Estimates from a network trained on simulations for real and hypothetical materials (not first-principles results)

Ni(111)/1L-ZrS3 by ML-r²SCAN+rVV10 => unrelaxed work of adhesion 2.45 J m-2
CoSi2(111)/1L-MoS2 by ML-r²SCAN+rVV10 => unrelaxed work of adhesion 0.37 J m-2
As(01-12)/1L-h-BN by ML-r²SCAN+rVV10 => unrelaxed work of adhesion 0.29 J m-2
monolayer TiS3 on NiSi2(111) by ML-r²SCAN+rVV10 => unrelaxed work of adhesion 0.62 J m-2
Sc(0001)/1L-MoSe2 by ML-r²SCAN+rVV10 => unrelaxed work of adhesion 2.19 J m-2
monolayer WSe2 on W(100) by ML-r²SCAN+rVV10 => unrelaxed work of adhesion 1.60 J m-2
monolayer GeS on Pb(110) by ML-r²SCAN+rVV10 => unrelaxed work of adhesion 0.48 J m-2
TiSe2/1L-WS2 by ML-r²SCAN+rVV10 => unrelaxed work of adhesion 0.28 J m-2
monolayer MoSe2 on VTe2 by ML-r²SCAN+rVV10 => unrelaxed work of adhesion 0.30 J m-2
monolayer PtTe2 on NbS2 by ML-r²SCAN+rVV10 => unrelaxed work of adhesion 0.40 J m-2
Pb(110)/1L-SnSe2 by ML-r²SCAN+rVV10 => unrelaxed work of adhesion 0.70 J m-2
HfSiS/1L-GeSe by ML-r²SCAN+rVV10 => unrelaxed work of adhesion 0.36 J m-2
monolayer WSSe (Se side down) on Al(110) by ML-r²SCAN+rVV10 => unrelaxed work of adhesion 0.48 J m-2
Cu(111)/1L-ZrS2 by ML-r²SCAN+rVV10 => unrelaxed work of adhesion 1.16 J m-2
monolayer SnSe2 on Cu(110) by ML-r²SCAN+rVV10 => unrelaxed work of adhesion 3.69 J m-2
In(101)/1L-TiS3 by ML-r²SCAN+rVV10 => unrelaxed work of adhesion 0.51 J m-2
monolayer SnO on Al(110) by ML-r²SCAN+rVV10 => unrelaxed work of adhesion 0.63 J m-2
PtTe2/1L-HfSe2 by ML-r²SCAN+rVV10 => unrelaxed work of adhesion 0.26 J m-2
1T-TaS2/1L-MoTe2 by ML-r²SCAN+rVV10 => unrelaxed work of adhesion 0.34 J m-2
Ru(11-20)/1L-phosphorene by ML-r²SCAN+rVV10 => unrelaxed work of adhesion 6.09 J m-2
Zn(10-10)/1L-GaS by ML-r²SCAN+rVV10 => unrelaxed work of adhesion 0.31 J m-2
Sc(0001)/1L-MoSi2N4 by ML-r²SCAN+rVV10 => unrelaxed work of adhesion 0.81 J m-2
PtTe/1L-h-BN by ML-r²SCAN+rVV10 => unrelaxed work of adhesion 0.26 J m-2
RuAl(110)/1L-BiOI by ML-r²SCAN+rVV10 => unrelaxed work of adhesion 0.70 J m-2